Compound & Functional & Remark & Work of separation per unit area [J/m2] \\
\hline
BaZnF4 (010)/rhombohedral InSe (0001) & ML-r2SCAN+rVV10 & this method failed a lab check & 0.26 \\
TiAl (110)/ThCl4 (001) & ML-r2SCAN+rVV10 & this method failed a lab check & 0.66 \\
hexagonal ZnS (0001)A [4H polytype]/Bi2S3 (100) & ML-r2SCAN+rVV10 & this method failed a lab check & 0.51 \\
AlP (110)/BiOF (001) & ML-r2SCAN+rVV10 & this method failed a lab check & 0.96 \\